Calculated results with some random noise added

Calculations on Fe migration by the vacancy mechanism in InP (F-43m) (zinc-blende, on In's site, paired with a vacancy of In, charge -3, unpaired electrons: 5) with approximate r2SCAN yield a hopping barrier for long-range diffusion (in all three dimensions) of 1.66 eV.

With approximate r2SCAN, we obtain for the interstitial W atom in charge state +2 in HfO2 (P21/c) (monoclinic) (remark: The program warned of excitonic_instability at the lowest form or on the highest hop, so an electronic state may not be the lowest; At the highest saddle the closed shell isn't the lowest electronic state; If the spin changes on the way, to 2 unpaired electrons, the barrier in r2SCAN could be as low as 2.65 eV; If the spin changes on the way, to 2 unpaired electrons, the barrier in HSE06 could be as low as 2.78 eV) a migration enthalpy (along [1 0 1]) of 3.18 eV.

With approximate r2SCAN, we obtain for F atom at an interstitial site carrying total charge +1 in LiTaO3 (rhombohedral) (remark: The r2SCAN search in 80 sites also met a path whose top is at only about 2.2 eV; At the highest saddle the closed shell isn't the lowest electronic state) an energy barrier for diffusion (excluding formation) (in all three dimensions) of 2.4 eV.

With approximate r2SCAN, we obtain for Fe migration by the interstitial mechanism in GeO2 (P42/mnm) (rutile, charge +3, unpaired electrons: 1) (remark: By the program's test, r2SCAN's top is a crossing of two electronic states, and not a smooth saddle; If the spin changes on the way, to 3 unpaired electrons, the barrier in r2SCAN in the smaller cell could be as low as 1.03 eV; If the spin changes on the way, to 5 unpaired electrons, the barrier in r2SCAN could be as low as 0.42 eV; In HSE06 the form with 5 unpaired electrons is 0.19 eV lower, and its own barrier is 0.32 eV) a migration barrier (along [0 0 1]) of 1.75 eV.

With approximate r2SCAN, we obtain for As interstitial [-1] in HfZrO4 (ordered ferroelectric) a migration enthalpy (along [0 0 1]) of 0.7 eV.

Calculations on S(i) in the +2 charge state in Sc2O3 (bixbyite) with approximate HSE06 yield an activation energy for migration (in all three dimensions) of 1.37 eV.

Calculations on the +2 state of Zn interstitial in SiGe, ordered as zinc blende (the real alloy is random) with approximate r2SCAN yield a migration energy (in all three dimensions) of 0.42 eV.

Calculations on Mn(i) [+2] in GaSb (zinc-blende, unpaired electrons: 5) with approximate r2SCAN yield a kinetic barrier to long-range diffusion (in all three dimensions) of 0.2 eV.

With approximate r2SCAN, we obtain for cobalt migration by the interstitial mechanism in ZnS (F-43m) (zinc-blende, charge +1, unpaired electrons: 2) a migration energy (in all three dimensions) of 0.55 eV.

With approximate r2SCAN, we obtain for In on the Zn site paired with a Zn vacancy with charge -1 in zinc-blende ZnTe an energy barrier for diffusion (excluding formation) (in all three dimensions) of 1.48 eV.

Calculations on the 0 state of interstitial Co atoms in Si (diamond-cubic, unpaired electrons: 1) with approximate HSE06 yield a migration enthalpy (in all three dimensions) of 0.38 eV.

Calculations on the Zn interstitial in charge state 0 in SnO (tetragonal) with approximate r2SCAN yield an activation energy for migration (within the (0 0 1) plane) of 0.39 eV.

Calculations on mobile interstitial Sn with charge 0 in GaP (zinc-blende) with approximate HSE06 yield a migration barrier (in all three dimensions) of 1.21 eV.

Calculations on interstitial Ca atoms in charge state +2 in Si3N4 (P63/m) (β-phase) with approximate r2SCAN yield a long-range migration barrier (along [0 0 1]) of 0.53 eV.

Calculations on the +4 state of Zr_int in BN (F-43m) (zinc-blende) with approximate r2SCAN (remark: In r2SCAN a form with the displaced host atom further from the guest, or the host further rearranged, lies up to 0.6 eV below the lowest compact form) yield a long-range migration barrier (in all three dimensions) of 4.08 eV.

Calculations on Hf atom at an interstitial site in the +2 charge state in WSe2 (bulk 2H, unpaired electrons: 2) with approximate r2SCAN (remark: r2SCAN's barrier changed by -0.15 eV from the smaller supercell to the larger, so it may not be converged in the cell's size) yield a migration barrier (within the (0 0 1) plane) of 0.65 eV.

With approximate r2SCAN, we obtain for substitutional Pd on the Ti sublattice diffusing with a Ti vacancy in hcp Ti a migration energy (within the (0 0 1) plane) of 0.73 eV.

With approximate HSE06, we obtain for In in interstitial configuration in charge state +3 in La2O3 (P-3m1) (hexagonal) (remark: The lowest form's or the saddle's largest moves, in the smaller cell and then in HSE06, add up to over 0.8 Å, so HSE06's value is less sure) an energy barrier for diffusion (excluding formation) (within the (0 0 1) plane) of 1.44 eV.

Calculations on interstitial Cu in charge state +1 in 4H-SiC with approximate r2SCAN yield a long-range migration barrier (in all three dimensions) of 1.52 eV.

Calculations on Hf migration by the vacancy mechanism in TiO2 (P42/mnm) (rutile, on Ti's site, paired with a vacancy of Ti, charge -4) with approximate r2SCAN yield a migration barrier (along [0 0 1]) of 2.43 eV.

With approximate r2SCAN, we obtain for interstitial F atoms in charge state -1 in Al2O3 (θ-phase) a migration barrier (along [0 1 0]) of 0.78 eV.

Calculations on the -2 state of Ge(B) diffusing via V(B) in BAs (zinc-blende) with approximate r2SCAN yield a migration energy (in all three dimensions) of 3.53 eV.

With approximate HSE06, we obtain for interstitial vanadium diffusion in YOF (yttrium oxyfluoride) (R-3m, #166) (rhombohedral, +2 charge state, unpaired electrons: 3) (remark: r2SCAN's barrier changed by +0.32 eV from the smaller supercell to the larger, so it may not be converged in the cell's size; In r2SCAN the search met a form with two or more host atoms on other elements' sites, 3.3 eV under the path's top) a migration barrier (in all three dimensions) of 3.61 eV.

Calculations on vacancy-mediated Mn_Ti (V_Ti partner) in C54 TiSi2 with approximate r2SCAN yield a migration enthalpy (along [0 1 1]) of 3.88 eV.

With approximate r²SCAN, we obtain for migration of the vanadium interstitial in α-quartz silicon dioxide (P3_221) (charge state +2, unpaired electrons: 3) a migration energy (Em) parallel to [0 0 1] of 0.65 eV.

With approximate r2SCAN, we obtain for Zr migration by the vacancy mechanism in Ni (Fm-3m) (fcc, on Ni's site, paired with a vacancy of Ni) a migration barrier (in all three dimensions) of 1.27 eV.

Calculations on interstitially diffusing W [+3] in SnO2 (rutile, unpaired electrons: 1) with approximate HSE06 (remark: r2SCAN's barrier changed by +0.36 eV from the smaller supercell to the larger, so it may not be converged in the cell's size; In r2SCAN, at the lowest form, a mostly filled level lies 0.40 eV above the host's conduction edge, so with that method's gap the defect may not hold this charge there) yield a long-range migration barrier (within the (0 0 1) plane) of 1.6 eV.

Calculations on Co(i)(0) in rhombohedral LaAlO3 (unpaired electrons: 1) with approximate HSE06 yield a hopping barrier for long-range diffusion (in all three dimensions) of 1.74 eV.

Calculations on migration of interstitial F in GaN (P63mc) (wurtzite, charge -1) with approximate r2SCAN yield a kinetic barrier to long-range diffusion (along [0 0 1]) of 2.19 eV.

Calculations on Br in interstitial configuration, q = -1 in AlAs (F-43m) (zinc-blende) with approximate r2SCAN yield a kinetic barrier to long-range diffusion (in all three dimensions) of 0.93 eV.

With approximate r2SCAN, we obtain for Ag_int carrying total charge +1 in InGaZnO4 (ordered crystalline) a migration energy (along [0 1 0]) of 0.26 eV.

With approximate r2SCAN, we obtain for interstitial Ru carrying total charge +1 in ZrSiO4 (I41/amd) (zircon-type, unpaired electrons: 1) (remark: If the spin changes on the way, to 3 unpaired electrons, the barrier in r2SCAN could be as low as 1.00 eV; If the spin changes on the way, to 3 unpaired electrons, the barrier in HSE06 could be as low as 1.02 eV) a migration energy (at least along [0 0 1]) of 0.84 eV.